Estimates, from a fitted model

Table. ML-estimated shear modulus G [GPa].
Nd$_{0.5}$Ho$_{0.5}$ = 19.7
TiIn$_{2}$ = 45.7
Na0.04Zn2SiH1.96O5 = 26.4
SrNd$_{2}$Fe$_{2}$O$_{7}$ = 74
hexagonal Ce$_{2}$Tl (P6$_{3}$/mmc, No. 194) = 21.0
Si2Ir3Ru2 = 112
TiVN = 131
K$_{2}$CuBi = 8.3